Estimated by a model fitted to DFT

film of zircon-type hafnium silicate (100) on α-Mg3Sb2(0001) / estimated r2SCAN+rVV10 / work of separation: 0.83 J m⁻²